ML-DFT (PBEsol) gives TiAl2In6Pd9(010) in Cmc21, no. 36 an E_vac − EF of 4.48 eV. ML-r²SCAN+rVV10 gives RhSnS4 in C2/m, no. 12 a ΔEf of -0.46 eV/atom.